Estimated by a model fitted to DFT

crystal; symmetry; system; functional; remark; result
β-Ga2O3; -; Hf_Ga substitution next to W replacing a Ga atom; surrogate HSE06; shallow levels aren't counted; energy of the +2/+1 transition above the valence band top 3.16 eV
BeO; -; substitutional As on the O sublattice diffusing with a O vacancy with charge +1, wurtzite; estimated r2SCAN; -; kinetic barrier to long-range diffusion 3.52 eV
2H-MoS2; P63/mmc; F_S-Cl_i pair; estimated HSE06; -; equilibrium binding energy at the conduction band's bottom 1.15 eV
hexagonal BN; -; single Zr atom replacing B adjacent to an interstitial Cl atom; ML-predicted HSE06; -; binding energy (positive if they attract) (Zr_B(+1) + Cl_i(-1) → Zr_B–Cl_i(0)) 2.7 eV
bixbyite In2O3; -; W on the In site paired with a W_In substitution; ML-estimated HSE06; shallow levels aren't counted; transition level for +6/+5 relative to the VBM 1.84 eV
HfZrO4; Pc; Si_Hf substitution beside Cu in place of one Zr atom, an ordered alloy; ML-estimated HSE06; -; charge-conserving binding energy for Cu_Zr(0) + Si_Hf(+1) → Cu_Zr–Si_Hf(+1) 0.85 eV
HfSiO4; I41/amd; C migration by the interstitial mechanism, zircon-type, charge 0; ML-estimated r2SCAN; -; diffusion barrier 1.7 eV
θ-Al2O3; -; P_O-Zn_Al pair; ML-predicted HSE06; -; charge-conserving binding energy for P_O(+3) + Zn_Al(-1) → P_O–Zn_Al(+2) 2.78 eV
diamond cubic Si; Fd-3m; single As atom replacing Si and one Ag atom in place of a host Si atom on neighbouring sites; ML-estimated HSE06; shallow levels aren't counted; thermodynamic charge transition level (0/-1) from the valence band 0.83 eV
monoclinic HfO2; -; nearest-neighbor pair of a Be interstitial and a Sn atom occupying a Hf site; ML-predicted HSE06; -; energy gain upon Sn_Hf(0) + Be_i(0) → Sn_Hf–Be_i(0) 1.25 eV
monoclinic ZrO2; -; complex of interstitial Cu and one P atom in place of a host Zr atom at nearest-neighbour separation; estimated HSE06; -; binding energy with pair and constituents neutral 2.39 eV
wurtzite GaN; -; Cl substituting for N next to F in place of one N atom; ML-estimated HSE06; shallow levels aren't counted; +2/0 ionization level above the VBM 3.02 eV
cuprite Cu2O; -; N_i, q = -3; ML-predicted HSE06; -; migration energy 1.04 eV
cubic Y2O3; Ia-3; Ca_Y-S_O complex; ML-HSE06; shallow levels aren't counted; thermodynamic charge transition level (+3/+1) from the valence band 1.39 eV
zinc-blende ZnSe; F-43m; Ca on Zn's site next to a vacancy of Se; surrogate HSE06; -; charge-neutral pair binding energy 0.56 eV
diamond (C); -; P on C's site next to interstitial H; surrogate HSE06; -; complex binding energy with E_F at mid-gap 0.21 eV